Q: What does ML-r²SCAN give for a dilute Au impurity in tetragonal tin [I4₁/amd, no. 141]?
A: The ΔH_sol (elemental solute reference) is 0.1 eV.